A fitted model's guesses for possibly hypothetical materials (not simulated directly):

compound & space group & functional & remark & result \\
\hline
GaZnNb(10-13) & P6$_{3}$/mmc & ML-r2SCAN & - & specific surface energy 1.85 J/m² \\
amorphous tin-zinc-selenium (14 at.% Sn, 4 at.% Zn and 82 at.% Se) & - & ML-r2SCAN & a learned potential made the glass & dielectric constant κ (static) 10.7 \\
CoNF$_{6}$·3H$_{2}$O & P6$_{3}$mc & ML-r2SCAN+rVV10 & - & shear modulus 12.6 GPa \\
a-In-Zn-Sn-Al-O (cation ratio In:Zn:Sn:Al = 70:13:10:7) & - & ML-r2SCAN with HSE06's shift & a learned potential made the glass; this method failed a lab check & estimated Tauc gap 2.11 eV \\